Surrogate-model predictions

compound & symmetry & system & theory & migration barrier [eV] \\
\hline
CSi & P6$_{3}$mc & carbon-vacancy-assisted migration of carbon-site tin, 4H, 2+ charge state & estimated r²SCAN & 6.8 \\